Every entry in this file is a machine-learned estimate of what the listed functional would return, not a calculated or measured result. Some random noise has been added.

Modelling Cl on Ge's site next to Ta on Ge's site in diamond-cubic Ge (Fd-3m) with ML-hybrid DFT (HSE06), one finds that the pairing energy for neutral pair from neutral constituents (energy released on pairing) is 2.3 eV.
Note that the ML-DFT (r2SCAN) segregation energy (minimum dopant energy over interface sites minus its energy within the semiconductor) for an interstitial Al atom located at the Si(001)/Pt3Ga boundary (remark: an idealized interface) is about -3.4 eV.
Entry for a chlorine–zinc defect pair (Cl$_{\mathrm{i}}$–Zn$_{\mathrm{La}}$) in hexagonal La$_{2}$O$_{3}$ (P$\bar{3}$m1, trigonal): ML-hybrid DFT (HSE06) association energy for neutral defects (positive means attraction) = 1.4 eV.
As for the Pt3Sn(111)/InTaO4(010) stack with B impurities at 6.0e14 cm⁻² between the layers (remark: not checked against measurements), the work of separation (relaxed separated slabs minus the joined interface, per unit area, with the impurity on its preferred side) with ML-DFT (r2SCAN) comes out at 1.9 J/m2.
For Mg on the Si sublattice where amorphous Si0.9Ge0.1O2 meets Si(001) (remark: an idealized interface; a learned potential made the glass), the ML-DFT (r2SCAN) bulk-to-interface transfer energy (dopant energy at the best interface site minus that in the semiconductor) is -2.0 eV.
Our ML-DFT (r2SCAN) estimate of the segregation energy per atom (most stable interface position minus a position inside the semiconductor) for an interface between BaSi (relaxed from COD 2311051) and Si(001) containing the B_Si substitutional defect (remark: an idealized interface) is -0.4 eV.
For reference, the ML-DFT (r2SCAN) minimum segregation energy (interface minus semiconductor interior, at the most favourable site) for an interface between Co and SiGe(110) containing an interstitial Na atom (remark: an idealized interface) is -0.7 eV.
In the ML-hybrid DFT (HSE06) description of a monovacancy with four Sn substituted in its first shell in α-germanium with a single Co interstitial attached, the trap binding energy (last interstitial only, all species neutral, positive if trapped) is about 1.89 eV.
Our ML-DFT (r2SCAN) estimate of the segregation energy for an interface between TaNi2 and Si(111) containing Sb at a site normally held by Si (remark: an idealized interface) is about -0.78 eV.
For a complex of a lithium interstitial defect and oxygen-site chlorine (Li_i–Cl_O) in beta-gallium oxide (C2/m), ML-hybrid DFT (HSE06) gives the E_bind for neutral pair from neutral constituents (positive = bound) as -0.6 eV.
Evaluating the binding energy of the complex (positive means attraction) for neutral pair from neutral constituents for interstitial Cu next to interstitial Zn in α-quartz SiO2 (P3221) with ML-hybrid DFT (HSE06) gives 0.35 eV.
In the ML-DFT (r2SCAN) description of NbSi2 on Ge(110) with interstitial Ru at the interface (remark: an idealized interface), the energy of segregation (dopant at the optimal interface site minus dopant in the semiconductor) is -3.1 eV.
